Surrogate-model predictions

Calculations on monoclinic Nb₂Se(001) on hexagonal InGaO₃(101̄2) with ML-predicted r2SCAN+rVV10 (remark: this method failed a lab check: work of separation) yield a work of separation of 1.59 J/m². Calculations on cubic VN(100) on hexagonal Be(101̄1) with ML-predicted r2SCAN+rVV10 yield a work of separation of 1.77 J/m². With ML-predicted r2SCAN+rVV10, we obtain for trigonal La₂O₃(0001) on scheelite-type SrZnF₄(112) a work of separation of 1.46 J/m². With ML-predicted r2SCAN+rVV10, we obtain for orthorhombic Te₂SO₇(010) on rhombohedral Ca₂PI(101̄4) a work of separation of 0.31 J/m². Calculations on monoclinic ZrS₃(001) on cubic SnF₃(100) with ML-predicted r2SCAN+rVV10 yield a work of separation of 0.16 J/m². Calculations on V(110)/rutile-structured SiO₂(110) with ML-predicted r2SCAN+rVV10 (remark: this method failed a lab check: a work of adhesion's change between two substrates) yield a work of separation of 2.11 J/m². Calculations on B2 TbMg(100) on CsCl-type HoHg(100) with ML-predicted r2SCAN+rVV10 yield a work of separation of 2.93 J/m². With ML-predicted r2SCAN+rVV10, we obtain for fcc Ni(111) on trigonal CaMg₂As₂(101̄1) (remark: this method failed a lab check: work of separation) a work of separation of 1.53 J/m². With ML-predicted r2SCAN+rVV10, we obtain for tetragonal MoO₂(101) on orthorhombic CsO(011) (remark: this method failed a lab check: work of separation) a work of separation of 0.54 J/m². Calculations on MoSi2-type TaNi₂(110) on bcc Mo(110) with ML-predicted r2SCAN+rVV10 yield a work of separation of 5.11 J/m². Calculations on B2 VTc(111) on triclinic HfZrO₄(001) [baddeleyite (001)] with ML-predicted r2SCAN+rVV10 (remark: this method failed a lab check: work of separation) yield a work of separation of 2.57 J/m². Calculations on orthorhombic SrZrO₃(010) on rhombohedral NaYS₂(101̄4) with ML-predicted r2SCAN+rVV10 yield a work of separation of 1.76 J/m². Calculations on cubic ScSe(100) on hexagonal NiAs(101̄0) with ML-predicted r2SCAN+rVV10 yield a work of separation of 1.58 J/m². Calculations on cubic FeRh(111) on trigonal Ti₆O(0001) with ML-predicted r2SCAN+rVV10 yield a work of separation of 4.33 J/m². With ML-predicted r2SCAN+rVV10, we obtain for Al(001)/YF₃(001) (remark: this method failed a lab check: a work of adhesion's change between two substrates) a work of separation of 0.56 J/m². Calculations on orthorhombic Pt₂Ge₃(100) on bcc Cs(110) with ML-predicted r2SCAN+rVV10 yield a work of separation of 1.09 J/m². Calculations on hexagonal Pt₂Si₃(0001) on cubic FeNi₃(100) with ML-predicted r2SCAN+rVV10 yield a work of separation of 3.7 J/m². Calculations on rhombohedral Ni₃Se₂(101̄1) on cubic Fe(100) with ML-predicted r2SCAN+rVV10 yield a work of separation of 2.51 J/m². Calculations on rock-salt PaAs(100) on tetragonal Cu₂ZnGeSe₄(001) with ML-predicted r2SCAN+rVV10 (remark: this method failed a lab check: work of separation) yield a work of separation of 1.38 J/m². Calculations on hexagonal Mn₅Ge₃(101̄0) on antifluorite Ir₂P(111) with ML-predicted r2SCAN+rVV10 yield a work of separation of 3.16 J/m². Calculations on CuPd(110)/Sn-terminated SrSnO₃(010) with ML-predicted r2SCAN+rVV10 (remark: this method failed a lab check: a work of adhesion's change between two substrates) yield a work of separation of 1.76 J/m². With ML-predicted r2SCAN+rVV10, we obtain for Rh(001) on HfC(001) (rock salt structure) (remark: this method has passed no lab check, and failed one on pairs that react) a work of separation of 3.87 J/m². With ML-predicted r2SCAN+rVV10, we obtain for Pbcn Rh2S3(100) on Pnma SrH2(001) a work of separation of 1.19 J/m². With ML-predicted r2SCAN+rVV10, we obtain for cubic SrTl(110) on scheelite-type ZrGeO₄(001) (remark: this method failed a lab check: work of separation) a work of separation of 0.95 J/m².